a-(SiO₂)₀.₈₉₇(ZrO₂)₀.₀₇₂(Al₂O₃)₀.₀₃₁ / ML-r2SCAN with HSE06's shift (remark: a learned potential made the glass; this method failed a lab check) / estimated Tauc optical gap: 6.2 eV
a-(ZrO₂)₀.₅₂(TiO₂)₀.₄₈ / ML-r2SCAN with HSE06's shift (remark: a learned potential made the glass; this method failed a lab check) / estimated Tauc optical gap: 4.2 eV
a-Ge₅Sb₁₄Se₈₁ (at.%) / ML-r2SCAN with HSE06's shift (remark: a learned potential made the glass; this method failed a lab check) / estimated Tauc optical gap: 1.4 eV
amorphous Si45Te50Se5 / ML-r2SCAN with HSE06's shift (remark: a learned potential made the glass; this method failed a lab check) / estimated Tauc optical gap: 1.3 eV
a-Mg₁₅Si₁₅Te₇₀ (at.%) / ML-r2SCAN with HSE06's shift (remark: a learned potential made the glass; this method failed a lab check) / estimated Tauc optical gap: 1.1 eV
amorphous Si69Al31 oxynitride with 15% N / ML-r2SCAN with HSE06's shift (remark: a learned potential made the glass; this method failed a lab check) / estimated Tauc optical gap: 6.0 eV
a-Sb₂₄Te₆₆S₁₀ (at.%) / ML-r2SCAN with HSE06's shift (remark: a learned potential made the glass; this method failed a lab check) / estimated Tauc optical gap: 0.6 eV
amorphous Ca63B26Te11 oxynitride with 31% N / ML-r2SCAN with HSE06's shift (remark: a learned potential made the glass; this method failed a lab check) / estimated Tauc optical gap: 3.6 eV
a-Al₀.₈Si₀.₁₁Hf₀.₀₉O₁.₀₁N₀.₃₉ / ML-r2SCAN with HSE06's shift (remark: a learned potential made the glass; this method failed a lab check) / estimated Tauc optical gap: 4.7 eV
a-Ge₁₄Te₆₀S₂₆ (at.%) / ML-r2SCAN with HSE06's shift (remark: a learned potential made the glass; this method failed a lab check) / estimated Tauc optical gap: 0.7 eV
a-SiO₂–ZrO₂ (97 mol% SiO₂, 3 mol% ZrO₂) / ML-r2SCAN with HSE06's shift (remark: a learned potential made the glass; this method failed a lab check) / estimated Tauc optical gap: 6.7 eV
amorphous Si37Ca22Nb21B20 oxide / ML-r2SCAN with HSE06's shift (remark: a learned potential made the glass; this method failed a lab check) / estimated Tauc optical gap: 4.7 eV
amorphous Ga11Sb3Te86 / ML-r2SCAN with HSE06's shift (remark: a learned potential made the glass; this method failed a lab check) / estimated Tauc optical gap: 0.6 eV
a-(Ta₂O₅)₀.₈₂(Sc₂O₃)₀.₁₈ / ML-r2SCAN with HSE06's shift (remark: a learned potential made the glass; this method failed a lab check) / estimated Tauc optical gap: 4.7 eV
a-(Ta₂O₅)₀.₃₇₉(TiO₂)₀.₃₈₆(BaO)₀.₂₃₄ / ML-r2SCAN with HSE06's shift (remark: a learned potential made the glass; this method failed a lab check) / estimated Tauc optical gap: 4.4 eV
a-Al₀.₇₃B₀.₁₅Zr₀.₀₆Si₀.₀₆O₀.₂₆N₀.₈₇ / ML-r2SCAN with HSE06's shift (remark: a learned potential made the glass; this method failed a lab check) / estimated Tauc optical gap: 3.9 eV
a-(Bi₂O₃)₀.₆(GeO₂)₀.₄ / ML-r2SCAN with HSE06's shift (remark: a learned potential made the glass; this method failed a lab check) / estimated Tauc optical gap: 3.4 eV
a-Si₀.₅₇Al₀.₃₂Bi₀.₁₁O₁.₄₁N₀.₂₅ / ML-r2SCAN with HSE06's shift (remark: a learned potential made the glass; this method failed a lab check) / estimated Tauc optical gap: 4.6 eV
a-Co₂₈Te₄₅S₂₇ (at.%) / ML-r2SCAN with HSE06's shift (remark: a learned potential made the glass; this method failed a lab check) / estimated Tauc optical gap: 1.2 eV
a-(ZnO)₀.₅₇₃(HfO₂)₀.₃₀₃(Nb₂O₅)₀.₀₇₉(Al₂O₃)₀.₀₄₅ / ML-r2SCAN with HSE06's shift (remark: a learned potential made the glass; this method failed a lab check) / estimated Tauc optical gap: 4.2 eV
a-(Al₂O₃)₀.₃₈₂(In₂O₃)₀.₂₄₄(SiO₂)₀.₂₁₁(GeO₂)₀.₁₆₃ / ML-r2SCAN with HSE06's shift (remark: a learned potential made the glass; this method failed a lab check) / estimated Tauc optical gap: 3.8 eV
a-(SiO₂)₀.₆₁(P₂O₅)₀.₂₂(TiO₂)₀.₁₇₁ / ML-r2SCAN with HSE06's shift (remark: a learned potential made the glass; this method failed a lab check) / estimated Tauc optical gap: 4.5 eV
a-(WO₃)₀.₈₂(SiO₂)₀.₁₈ / ML-r2SCAN with HSE06's shift (remark: a learned potential made the glass; this method failed a lab check) / estimated Tauc optical gap: 4.0 eV
amorphous Ag44Al31Nb17Si8 oxide / ML-r2SCAN with HSE06's shift (remark: a learned potential made the glass; this method failed a lab check) / estimated Tauc optical gap: 3.6 eV